| Compound | Symmetry | Method | Energy separation between the two highest valence bands [eV] |
|---|---|---|---|
| Cs$_{10}$O$_3$F$_4$ | I4/mmm | ML-r2SCAN+rVV10 | 0.000 |